Neural-network predictions for possibly hypothetical materials:

| formula | method | remark | formation energy [eV/atom] |
|---|---|---|---|
| amorphous Ba–B–Ca–O–N (37.3 at.% Ba, 8.8 at.% B, 2.9 at.% Ca, 45.8 at.% O and 5.1 at.% N) | ML-r²SCAN+rVV10 | a learned potential made the glass | -2.66 |